Machine-learning estimates, not calculations

formula & symmetry & case & functional & result \\
\hline
4H-SiC & P63mc & Te on C's site next to a vacancy of Si & surrogate HSE06 hybrid DFT & binding energy (positive if bound) for n-type limit, E_F = E_c 5.31 eV \\
o-hafnium oxide & Pca2_1, orthorhombic & complex formed by a potassium interstitial defect and interstitial oxygen & ML-predicted HSE06 hybrid DFT & binding energy (positive if bound) for K_i (q = +1) + O_i (q = +1) -> (K_i–O_i) (q = +2) 0.04 eV \\